Estimates, from a fitted model

ML-estimated modulus of compression [GPa]:
Pm-3n Nb3Sn0.368Ge0.552 | 170
Ba3Ga2Te6 | 26
Fm-3m CaSiCl6 | 21
CsSrLiP$_{2}$O$_{7}$ | 42
Ti$_{2}$ZnH$_{2}$O$_{4}$ | 100
cubic LuCu$_{2}$Sb (#225) | 90
Mn$_{3}$Si$_{2}$S$_{7}$ | 54
Na$_{3}$V$_{2}$FeO$_{8}$ | 73
Tb$_{2}$InC | 80
CsRu$_{2}$O$_{6}$ | 68
cubic NbAu (#221) | 190
P4/mmm Ca2YAgO4 | 100
NaMg$_{2}$CdF$_{7}$ | 73
Nd2Al2I2O5 | 59
Be$_{3}$Al$_{2}$Ge$_{6}$O$_{18}$ | 150
Ba$_{4}$As$_{2.34}$Cd$_{0.26}$ | 33
Si$_{0.6}$Ni$_{2}$Mo$_{3}$N$_{0.4}$ | 290
monoclinic BaAlH$_{5}$ (#4) | 34
SiCu$_{9}$Ge$_{4}$C$_{6}$ | 100
Fe$_{0.97}$V$_{1.03}$O$_{3}$ | 180
Ni$_{2}$TiZn | 150
orthorhombic PrIrO$_{3}$ (#62) | 190
Li$_{2}$As$_{2}$S$_{3}$O$_{12}$ | 23
Sb2TeI | 32